Properties predicted by machine learning (not simulated directly)

BaSr3V4Cu8O20 in P212121; ML-r2SCAN shifted to the HSE06 gap; energy at which direct absorption first reaches 1 per micrometre 2.39 eV
rhombohedral SrNi₄Se₈ in R3̄m; ML-PBEsol+U; Δn 1.382